crystal & symmetry & functional & formation energy [eV/atom] \\
\hline
SnSc2O5 & C2/c, no. 15 & ML-r2SCAN+rVV10 & -3.1 \\
Pd9Cu6CsS2 & P-3, no. 147 & ML-r²SCAN & -0.2 \\
Nb6Si2Ag9N2 & P-3m1, no. 164 & ML-GGA-PBEsol & -0.4 \\
CaMg8B2Rh4 & P42/mnm, no. 136 & ML-r²SCAN & -0.4 \\
C10H10FeS4O10 & P-1 & ML-r2SCAN+rVV10 & -0.6 \\
Sb3Sr2Ag4 & C2/m & ML-r²SCAN & -0.5 \\
NiSe & C2/m & ML-r2SCAN+rVV10 & -0.3 \\
Sr3B2N4 & Pm-3m, no. 221 & ML-r2SCAN+rVV10 & -1.3 \\
Ca8P5Se & I-4, no. 82 & ML-r2SCAN+rVV10 & -1.5 \\
UAg2O2F4 & C2/m, no. 12 & ML-r²SCAN & -2.5 \\
ScMgIn2Zr & P4/mmm & ML-r²SCAN & -0.3 \\
Zr2Ir5Sn & Pbam & ML-r²SCAN & -0.8 \\
K3Rb3Zr8O24 & I4 & ML-r²SCAN & -2.7 \\
CdMgGeS4 & Pmna, no. 53 & ML-r²SCAN & -0.9 \\
NaPbScS3 & P21/m & ML-r2SCAN+rVV10 & -1.5 \\
In24CuAs7Se48 & P1, no. 1 & ML-r2SCAN+rVV10 & -0.5 \\